Neural-network predictions for known or invented materials (not simulated directly).

Calculations on AgHf2S4 (space group Fd-3m) with ML-r²SCAN (remark: without LO-TO splitting) yield a top zone-centre optical mode of 353 cm^-1.
With ML-r²SCAN with hybrid band edges, we obtain for amorphous Al0.9La0.1O1.5 on SiGe (remark: a learned potential made the glass; this method failed a lab check) a ΔEc (Al0.9La0.1O1.5 relative to SiGe) of 2.3 eV.
Calculations on (Sn0.52Zr0.33Te0.15)O2 glass with ML-r²SCAN (remark: a learned potential made the glass) yield a total dielectric constant (electronic + ionic) of 17.
Calculations on the point defect O_F in MgTaO3F (space group P-1) with ML-HSE06 (remark: further charges may be stable) yield a trap level Et − Ev (+/0) of 0.6 eV.
Calculations on a stack with a mixed oxide of gallium (50%) and lanthanum (50%) between amorphous SiO2 and amorphous HfO2 at a coverage of 10.9×10¹⁴ cations/cm² with ML-r²SCAN (remark: a learned potential made the glass; this method failed a lab check; the HfO2 is largely crystalline) yield a threshold-voltage change (ΔVTH) of -0.36 V.
With ML-r²SCAN, we obtain for KBaP (space group P-62m) a mh of 0.7 m_0.
Calculations on Fe(110) on La2SiO5(100) (X1 oxyorthosilicate structure) with ML-r²SCAN+rVV10 (remark: this method failed a lab check) yield a work of interfacial separation per unit area of 1.3 J/m2.
With ML-r²SCAN, we obtain for the (010) surface of Lu8O11 (space group Cc) (from the bulk band edges) an ionization potential of 2.8 eV.
With ML-r²SCAN+rVV10 with HSE06 band edges, we obtain for the point defect F_Te in Sc2TeSe2 (space group Immm) (remark: further charges may be stable) a trap level Et − Ev (0/−) of 1.5 eV.
Calculations on the AlAsSe3 (40-1) surface (space group C2/m) with ML-r²SCAN+rVV10 yield an ionization potential of 5.6 eV.
Calculations on amorphous SiO2/HfO2 with an oxide layer of 75% V and 25% In with ML-r²SCAN (remark: a learned potential made the glass; this method failed a lab check; the HfO2 is largely crystalline) yield a threshold-voltage change (ΔVTH) of -0.18 V.
Calculations on Ca2Ga5F19 (space group P21/c) with ML-HSE06 yield a predicted bandgap energy of 7.9 eV.
With ML-r²SCAN+rVV10, we obtain for lead iridium bromide (Pb2IrBr5) (space group P2_1/c) an electron effective mass m* of 1.0 m_0.
Calculations on C17H17N3 (space group P-1) with ML-r²SCAN+rVV10 yield an electron effective mass m* of 6 m_0.
Calculations on a Fm-3m ZrN(100)/Pnma Nd2S3(101) Schottky contact, fit 3 with ML-r²SCAN+rVV10 with HSE06 band edges (remark: this method failed a lab check; 4f levels left out) yield a Schottky barrier to the conduction band of -0.2 eV.
Calculations on BaHfRe2O7 (space group P-1) with ML-r²SCAN yield a K0 of 151 GPa.
Calculations on GaAs0.625Sb0.375/AlAs0.5625P0.4375 on AlAs0.25Sb0.75(001) with ML-HSE06 + SOC (remark: this method failed a lab check) yield a ΔEc (AlAs0.5625P0.4375 relative to GaAs0.625Sb0.375) of 0.2 eV.
Calculations on Cu2CoBiO5 (space group C2/m) (at 300 K) with ML-r²SCAN+U yield a κ_lat without phonon-isotope scattering of 4 W m⁻¹ K⁻¹.
Calculations on KNdP4O12 (space group C2) with ML-r²SCAN yield an electron effective mass m* of 0.5 m_0.
Calculations on the (01-1) surface of MnCu7Al4 (space group P-1) with ML-r²SCAN yield a WF of 4.6 eV.
With ML-r²SCAN, we obtain for Al2TeO6 (space group Pnnm) (remark: without LO-TO splitting) a top zone-centre optical mode of 839 cm^-1.
With ML-r²SCAN, we obtain for the intermetallic GdYRh2Ga (110) surface (space group Imm2) a WF of 3.3 eV.
Calculations on Co-P-B glass (31 at.% P and 18 at.% B, balance Co) with ML-r²SCAN (remark: a learned potential made the glass) yield a density of 6.6 g/cm3.
With ML-HSE06 on a learned potential's paths, we obtain for Ca vacancy diffusion in calcium bismuth magnesium oxide (Ca15Bi32MgO64) (space group C2/m) (ion charge: 2, path: the easiest) a diffusion barrier of 1.7 eV.
Calculations on a (11-20)-oriented surface of calcium zirconium mercury fluoride (Ca2Zr3Hg3F22) (space group P3m1) with ML-RPBE yield a DFT-RPBE adsorption energy E_ads of O of 3.4 eV.
Calculations on ordered Hg0.5Cd1.5InSbS2 (space group P1) with ML-HSEsol yield a predicted bandgap energy of 0.8 eV.
Calculations on thallium cobalt fluoride (Tl2CoF4) (space group I4/mmm) (300 K) with ML-r²SCAN yield a κ_lat without phonon-isotope scattering of 1.3 W m⁻¹ K⁻¹.
With ML-HSE06, we obtain for F on O's site in ZnGa3ON3 (space group P1) (remark: further charges may be stable) a trap level Et − Ev (+/0) of 2.6 eV.
Calculations on KY(SO4)2 (space group R-3) with ML-HSE06 with spin-orbit coupling where it matters, averaged at 300 K, over all directions yield a direction-averaged hole mass from HSE06 of 8 m_0.
Calculations on the ML WS2/a-Ta0.8Hf0.2O2.4 interface with ML-r²SCAN with hybrid band edges (remark: a learned potential made the glass; this method failed a lab check) yield a ΔEc (Ta0.8Hf0.2O2.4 relative to WS2) of 0.8 eV.
Calculations on In0.3125Ga0.6875Sb/Al0.1875Ga0.8125As on GaAs(110) with ML-HSE06 + SOC (remark: this method failed a lab check) yield a ΔEv (In0.3125Ga0.6875Sb relative to Al0.1875Ga0.8125As) of 1.4 eV.
With an ML model of the study of adsorption in HSE06 (starting from r²SCAN+rVV10's structures), we obtain for a (112)-oriented surface of titanium indium carbide (Ti4In2C) (space group I4_1/amd) a ΔE_S* (HSE06) of -3.5 eV.